Machine-learning estimates for known or invented materials:

Calculations on a Ni substitutional on Co (NiCo) in BaSr₂CoSi₂O₈ (space group P-3m1) (at the allowed chemical potentials that minimize its formation energy) with ML-r²SCAN with HSE06 band edges (remark: further charges may be stable) yield an E_form (E_F at midgap) of 0.52 eV.
Calculations on F on O's site in CaSr4Au2O8 (space group I4/mmm) (in the growth that favours it most) with ML-r²SCAN with HSE06 band edges (remark: further charges may be stable) yield an E_form (E_F at midgap) of 1.40 eV.
Calculations on a Br substitutional on Se (BrSe) in indium(II) selenide (InSe) (space group R3m) (at the allowed chemical potentials that minimize its formation energy) with ML-r²SCAN+rVV10 with HSE06 band edges (remark: further charges may be stable) yield an E_form (E_F at midgap) of 0.57 eV.
With ML-r²SCAN with HSE06 band edges, we obtain for a La interstitial (Laᵢ) in LaBi₉Sb₄O₂₅ (space group P2₁/c) (at the allowed chemical potentials that minimize its formation energy) (remark: further charges may be stable) an E_form (E_F at midgap) of 3.69 eV.
Calculations on an interstitial H atom (Hᵢ) in discandium trisulfide (Sc₂S₃) (space group Pnma) (at the allowed chemical potentials that minimize its formation energy) with ML-r²SCAN with HSE06 band edges (remark: further charges may be stable) yield an E_form (E_F at midgap) of 0.95 eV.
Calculations on an interstitial Li atom (Liᵢ) in zinc metatitanate (ZnTiO₃) (space group R-3) with an ML model of the study of a defect (r²SCAN, against HSE06's band edges) (remark: further charges may be stable) yield a defect formation energy E_f (E_F at midgap, most favorable chemical potentials) of -0.02 eV.
With ML-r²SCAN with HSE06 band edges, we obtain for a Ba monovacancy (VBa) in MgBaSeO (space group C2/m) (at the allowed chemical potentials that minimize its formation energy) (remark: further charges may be stable) an E_form (E_F at midgap) of 1.60 eV.
With ML-r²SCAN with HSE06 band edges, we obtain for a Si substitutional on B (SiB) in SbB₇O₁₂ (space group P-1) (at the allowed chemical potentials that minimize its formation energy) (remark: further charges may be stable) an E_form (E_F at midgap) of 1.81 eV.
With ML-r²SCAN with HSE06 band edges, we obtain for Li on the Te site (LiTe) in Li₂Ag₄Te₃ (space group P2₁/c) (at the allowed chemical potentials that minimize its formation energy) (remark: further charges may be stable) an E_form (E_F at midgap) of 1.67 eV.
With ML-r²SCAN with HSE06 band edges, we obtain for a Sb interstitial (Sbᵢ) in SrAgSb (space group P6₃/mmc) (at the allowed chemical potentials that minimize its formation energy) (remark: further charges may be stable) an E_form (E_F at midgap) of 1.45 eV.
Calculations on an interstitial H atom (Hᵢ) in Ba₄In₆O₁₃ (space group Iba2) with an ML model of the study of a defect (r²SCAN, against HSE06's band edges) (remark: further charges may be stable) yield a defect formation energy E_f (E_F at midgap, most favorable chemical potentials) of -0.02 eV.
With ML-r²SCAN+rVV10 with HSE06 band edges, we obtain for a Sb monovacancy (VSb) in MgZnSb₄ (space group F222) (at the allowed chemical potentials that minimize its formation energy) (remark: further charges may be stable) an E_form (E_F at midgap) of 1.71 eV.